These calculated values have been blurred a little, so none is exact.

[approximate r2SCAN] The E(solute at interface) − E(solute in bulk Si0.75Ge0.25) for Na in an interfacial interstitial site of the Si0.75Ge0.25/Si(110) heterostructure (at a coverage of 1.19 × 10¹⁴ atoms cm⁻²) (remark: the alloy is an ordered stand-in) is 0.06 eV.
Evaluating the barrier to long-range migration in three dimensions for diffusion of the Al_Mg-v_Mg complex in rock-salt magnesium oxide (Fm-3m, 1- charge state) with approximate r2SCAN gives 2.59 eV.
Approximate r2SCAN | diffusion of the Cr_Ru-v_Ru complex in hcp ruthenium (P63/mmc) | energy of the highest saddle point for an impurity jump | 1.1 eV
The entry for a vacancy–Zr defect pair (v_O–Zr_La) in hexagonal lanthana records the approximate HSE06 charge-state transition level (2-/3-) referenced to the VBM as about 4.83 eV.
The value we adopt for the approximate HSE06 valence band offset of Al0.25Ga0.75As with respect to GaAs of the Al0.25Ga0.75As/GaAs(001) heterojunction is -0.05 eV.
Within approximate HSE06, the E_bind (neutral pair from neutral constituents, energy released on pairing) for a vacancy–Mg defect pair (v_Al–Mg_Al) in rhombohedral LAO (remark: the host may rearrange around Mg_Al–v_Al(0)) comes to 1.8 eV.
Note that the approximate HSE06 + SOC segregation energy with respect to a bulk site for a-Ti0.50(Si,Ge)0.50/Si0.5Ge0.5 contact sample #10 with Si-site S (plane 1, site #1, neighbors 2 × Ti, 2 × Ge, 1 × Si) is -2.95 eV.
The valence band offset of Ca3PN with respect to BaTiO3 that approximate r²SCAN+rVV10 with HSE06 band edges assigns to Ca3PN(110) [Pm-3m] deposited on BaTiO3(010) [Amm2] is 2.65 eV.
Within approximate HSE06, the E_bind (neutral pair from neutral constituents, energy released on pairing) for a zinc–oxygen divacancy (v_Zn–v_O) in wurtzite zinc oxide comes to 4.5 eV.
Next is BiScO3/KNbO3 on BiScO3(001) (remark: this method failed a lab check: barrier for electrons), where approximate dielectric-dependent hybrid + SOC puts the conduction band offset of KNbO3 with respect to BiScO3 at -1.44 eV.
If approximate r2SCAN is used for an Al-vacancy complex (v_Si–Al_Si) in c-silicon, the resulting E_rel (lowest found at r = 5.45 Å, q = -1, zero at the nearest pair) is about 1.33 eV.
We report the approximate HSE06 E_bind (Se_S^{×} + v_Mo′′′ -> (Se_S-v_Mo)′′′, energy released on pairing) for a vacancy–Se defect pair (v_Mo–Se_S) in molybdenite (molybdenum disulphide) (P63/mmc) (remark: Se_S–v_Mo(-3) may not be converged; v_Mo(-3) may not be converged) as about 0.25 eV.
